# Estimates from a network trained on simulations (not calculations)

PbO (lead monoxide) (P4/nmm, #129), Cu(i) defect / ML-r2SCAN+rVV10 with HSE06 band edges (remark: further charges may be stable) / trap level Et − Ev (1+/0): 1.83 eV
ordered Mg0.25Zn0.75O (Cm, #8), H(i) defect / ML-HSE06 (remark: further charges may be stable) / trap level Et − Ev (1+/0): 3.05 eV